ML-r2SCAN gives the Rh(P) alloy at 500 K a Gibbs free energy of grain boundary segregation of -1.5 eV.
ML-r2SCAN+rVV10 predicts that amorphous S13Te32Si55 (remark: a learned potential made the glass) has a mass density ρ_m of 3.5 g/cc.